Estimates, from a fitted model

# ML-estimated forbidden gap [electronvolts]; ML-estimated melting point [K]; ML-estimated thermal conductivity [W/mK]; ML-estimated Debye temperature [kelvins]; ML-estimated energy of formation [eV atom⁻¹]
Yb₄Ti₂Se₃O₇ is 1.43 1852 2.26 315 -3.00
TeMgHg is 1.41 922 0.98 147 -0.58
LuTa₀.₁As₀.₉O₄ is 5.38 1945 6.5 426 -2.75
Zn₀.₉₆Cd₀.₀₄Se is 2.60 1674 7.9 271 -0.85
Ca₂Co₀.₉Cd₀.₁TeO₆ is 3.10 1828 2.53 482 -2.28
Li₀.₃₈Cs₀.₆₂AsS₂ is 2.29 709 0.89 174 -0.74
Br₆Pb₄S is 2.76 723 0.378 123 -0.88
NaCaGaF6 is 9.79 1208 3.70 394 -3.44
Li₀.₄Ag₀.₆FeGe₂O₆ is 2.38 1232 2.87 437 -1.73
CaY₂Se₀.₂S₃.₈ is 2.91 1887 2.20 320 -2.40
KEr₂AsS₇ is 2.44 1130 1.05 243 -1.33
Ge1.2Si0.8N2O is 4.72 1802 20.0 617 -1.19
Mn₂TeSe₂O₁₀ is 2.96 1012 1.87 327 -1.36
K₂Sn₀.₉Pb₀.₁IBr₅ is 2.07 718 0.431 128 -1.29
Al₃.₆₈Cd₀.₃₂C₃ is 2.25 2070 10.7 727 -0.25
Nd9Sb5O5 is 0.67 2016 2.30 236 -2.33
KNb₀.₈₅Ta₀.₁₅O₃ is 3.23 1575 3.17 444 -2.79
RbScTe2 is 1.70 1448 1.50 195 -1.43
ErBiTe₂O₉ is 3.11 1405 1.59 357 -1.77
Pb₀.₉₄Ba₀.₀₆S is 0.64 1319 1.29 193 -0.59
Gd2Fe0.9Tm0.1CrO6 is 1.99 2209 3.36 473 -3.02
Fe₂Bi₃S₇Cl is 0.72 1093 1.00 212 -0.48
Cs2SnI2Cl4 is 2.51 724 0.51 117 -1.51
Dy₂.₂₅Tb₀.₇₅Al₀.₅SiS₇ is 2.55 1585 1.00 308 -1.87
K₂Se₂.₈₅S₀.₁₅ is 1.59 671 0.66 177 -0.91
Y₂BaS₄ [Pnma] is 2.99 1959 1.89 302 -2.46
In₉.₉₅Bi₁₆.₀₅S₃₈ is 1.38 1097 0.83 207 -0.48
Li₂Zn₂S₃ is 3.76 1420 3.71 386 -1.24
Eu₂Mn(BO₃)₂ is 2.70 1557 3.31 401 -2.95
Al1.02In1.9404Te0.0196Ga1.02P4 [F-43m] is 2.20 1414 9.6 366 -0.49
C0.99Si0.01H6BF4N3 is 6.45 391 1.40 308 -1.19
Sn₀.₁Pb₀.₉O is 2.23 1030 1.48 172 -1.20